Formula  Symmetry  Case  Functional  Remark  Result
Ta alloyed with Zn (T = 600 K)  -  -  ML-r2SCAN  -  free energy of segregation to grain boundaries -0.81 eV
Ni(100)/ML GaTe contact  -  -  ML-r2SCAN+rVV10  -  unrelaxed work of separation 1.36 J/m²
orthorhombic Sr$_6$V$_4$Ga$_2$O$_{19}$  Pbcm  (210) slab  ML-BEEF-vdW, on RPBE's structures  -  adsorption energy of O by BEEF-vdW 2.41 eV
tetragonal ThSr$_2$F$_8$  P42$_1$2  -  ML-r2SCAN  without LO-TO splitting  highest zone-center phonon 469 cm-1
W alloyed with C (T = 600 K)  -  -  ML-r2SCAN  -  free energy of segregation to grain boundaries -2.84 eV
(Dy,Ge)O$_x$-inserted amorphous SiO$_2$/HfO$_2$ (inserted cations: 75% Dy, 25% Ge)  -  -  ML-r2SCAN  a learned potential made the glass; this method failed a lab check; the HfO2 is largely crystalline  threshold shift -0.312 V
ZrO$_2$–Ni$_3$W interface  -  -  ML-r2SCAN  a learned potential made the glass; this method failed a lab check  effective work function 4.30 eV
monoclinic Ba$_4$IrGa  C2/c  (11-3) slab  ML-r2SCAN  -  surface energy 0.37 J/m2
amorphous Nb87Si7W6 oxide  -  -  ML-r2SCAN+rVV10  a learned potential made the glass  formation energy -2.79 eV/atom
amorphous Ta77Si23 oxide  -  -  ML-r2SCAN with HSE06's shift  a learned potential made the glass; this method failed a lab check  estimated Tauc gap 4.83 eV
La2Pd2Ge  Fdd2  -  ML-r2SCAN  -  resistivity at 300 K 133 μΩ cm
La3Y2Mg12Al18Ni5  P3  -  ML-r2SCAN  -  bulk modulus 73 GPa
a-(ZrO$_2$)$_{0.56}$(SiO$_2$)$_{0.404}$(La$_2$O$_3$)$_{0.036}$  -  -  ML-r2SCAN+rVV10  a learned potential made the glass  density 4.31 g/cm³
Fm-3m Al(100) on P63/mmc MgMoN2(10-12)  -  -  ML-r2SCAN+rVV10 with HSE06 band edges  this method failed a lab check  electron barrier 1.02 eV
Ge5Te6Se4  I-42d  -  ML-r2SCAN+rVV10  without LO-TO splitting  highest zone-center phonon 283 cm-1
bilayer NiTe  -  -  ML-r2SCAN+rVV10  this method failed a lab check  work of separation 0.607 J/m²
orthorhombic Ba$_3$CoRu$_2$O$_9$  Cmcm  -  ML-r2SCAN+U and HSE06  -  electronic permittivity 5.50
amorphous Si47La32Al21 oxide  -  -  ML-r2SCAN  a learned potential made the glass  formation energy -3.25 eV/atom
O in Ta at 450 K  -  -  ML-r2SCAN  -  free energy of segregation to grain boundaries -1.41 eV
tetragonal AlFeNi$_3$B$_{16}$Ir$_3$  I-4m2  -  ML-r2SCAN  -  formation energy -0.14 eV/atom
hexagonal Sc$_4$CBi$_3$  P6$_3$/mmc  -  ML-r2SCAN  -  bulk modulus 71 GPa
monoclinic Sr$_3$Ca$_3$Bi$_8$Se$_{18}$  C2/m  -  ML-r2SCAN  -  electronic permittivity by r2SCAN 10.2
Er(0001) [P6$_3$/mmc]/LiZnP(110) [F-43m] Schottky contact  -  -  ML-r2SCAN+rVV10 with HSE06 band edges  this method failed a lab check; 4f levels left out  electron barrier 0.67 eV
MgGe2O5  P63/m  -  ML-r2SCAN  -  electronic permittivity by r2SCAN 2.94
LiAl(NH2)4  P21/c  -  ML-r2SCAN+rVV10  -  formation energy -0.60 eV/atom
monolayer SnSe2 on Cu(100)  -  -  ML-r2SCAN+rVV10 with HSE06 band edges  this method failed a lab check  electron barrier 0.14 eV
SrHf(AsO4)2  C2/m  -  ML-TASK  -  estimated band gap 5.57 eV
a-(TeO$_2$)$_{0.47}$(WO$_3$)$_{0.45}$(SiO$_2$)$_{0.08}$  -  -  ML-r2SCAN with HSE06's shift  a learned potential made the glass; this method failed a lab check  estimated Tauc gap 3.71 eV
ZrO$_2$–crystalline Ti$_3$MoC$_4$ interface  -  -  ML-r2SCAN  a learned potential made the glass; this method failed a lab check  effective work function 4.20 eV
Ca2Cu2Al  Immm  (001) surface  an ML model of the study of adsorption in HSE06 (starting from r2SCAN+rVV10's structures)  -  adsorption energy of CO by HSE06 -1.13 eV
monoclinic La$_4$Ti$_9$C$_4$Fe$_{30}$  C2/m  neutral Fe vacancy (VFe), Fe-rich chemical potentials  ML-r2SCAN  -  formation energy 1.37 eV
Al$_{0.3125}$Ga$_{0.6875}$As/Si$_{0.5}$Ge$_{0.375}$Sn$_{0.125}$ heterostructure, strained to Ge (001)  -  -  ML-HSE06+SOC  this method failed a lab check  hole barrier from the first layer into the second -0.48 eV